A fitted model's guesses (not simulated directly).

ML-r2SCAN gives the (001) face of Nb2Ba2O7 in C2/m (from the bulk band edges) an ionisation energy of 6.5 eV. ML-HSE06 gives SmLaSiO5 in P212121 an ε∞ of 3.5.